Approximate values: calculated results with some random noise added.

Note on the 2D heterostructure HfSSe/W$_{0.75}$Mo$_{0.25}$Se$_2$: band offset CBM(HfSSe) − CBM(Mo$_{0.25}$W$_{0.75}$Se$_2$) with approximate r2SCAN+rVV10 with HSE06 band edges is -1.26 eV.
In this work, the dopant segregation energy (interface minus Si bulk) for a substitutional Bi impurity (Ge or Si site) at the Ge-on-Si(001) interface (0.84×10¹⁴ per cm²) at the approximate r2SCAN level is about 0.03 eV.
For the migration energy (E$_m$) for three-dimensional transport for Cl migration by the vacancy mechanism in MgO (Fm-3m, rock-salt, on O's site, paired with a vacancy of O, charge +1) (remark: At the highest saddle the closed shell isn't the lowest electronic state), the approximate HSE06 value is about 5.32 eV.
For a NbAl$_3$/Ga$_2$AsSb(001) Schottky contact (remark: this method failed its lab check), we find the approximate r2SCAN with HSE06 band edges p-SBH to be 0.4 eV.
We report the approximate r2SCAN (VASP, unrelaxed) impurity segregation energy from the bulk for gallium replacing silicon at site 1 (surrounded by 2 Ge and 2 Si) in atomic layer 4 of sample 3 of an amorphous Ti$_{0.33}$(Si,Ge)0.67 contact on Si$_{0.5}$Ge$_{0.5}$ as -0.04 eV.
Checked the approximate HSE06 binding energy of the complex ($\mathrm{C_{Si}}^{×}$ + $\mathrm{F_{C}}^{•••}$ ⇌ ($\mathrm{C_{Si}}$-$\mathrm{F_{C}}$)$^{•••}$, positive = bound) for antisite carbon on the silicon sublattice adjacent to a fluorine-for-carbon substitution in 4H-carborundum (P6$_3$mc, hexagonal) and got about 1.3 eV.
For reference, the approximate r2SCAN dopant segregation energy (interface minus Si bulk) for Mg in place of Ge or Si at the interface of Si0.5Ge0.5 on Si(111) (1.95×10¹⁴ per cm²) (remark: the alloy is an ordered stand-in) is about -0.6 eV.
This section concerns a calcium-for-zirconium substitution adjacent to a chlorine-for-oxygen substitution in monoclinic zirconium oxide (remark: the host may rearrange around Ca_Zr(0)), whose binding energy of the complex (neutral pair from neutral constituents, positive = bound) in approximate HSE06 is about 4.2 eV.
If approximate r2SCAN is used for N on O's site next to W on Hf's site in HfZrO4 (Pc, an ordered alloy) (remark: some electrons of N_O–W_Hf(-4) may be the host's own; some electrons of N_O–W_Hf(-5) may be the host's own; N_O–W_Hf(-5) may not be converged; a level of N_O–W_Hf may be missing), the resulting (-4/-5) thermodynamic transition level above the valence band edge is about 4.33 eV.
In the case of the junction between β-Ga$_{1.75}$In$_{0.25}$O$_3$ and β-Al$_{0.25}$In$_{0.25}$Ga$_{1.5}$O$_3$, coherently strained to (010)-oriented β-In$_{0.25}$Ga$_{1.75}$O$_3$ (remark: this method failed a lab check: barrier for holes), the band offset VBM(β-In$_{0.25}$Ga$_{1.75}$O$_3$) − VBM(β-Al$_{0.25}$In$_{0.25}$Ga$_{1.5}$O$_3$) from approximate dielectric-dependent hybrid + spin-orbit coupling is -0.11 eV.
For AgLaOS(102) with a Xe(100) overlayer, approximate r2SCAN+rVV10 gives the work per unit area to separate the interface into two free surfaces as 0.1 J/m^2.
